{"formula": "Ca2PtN2", "sg": "I4/mmm", "xc": "ML-r2SCAN meta-GGA", "shear modulus G [GPa]": 54}
{"formula": "MgIrN", "sg": "P42/mmc", "xc": "ML-r2SCAN meta-GGA", "shear modulus G [GPa]": 83}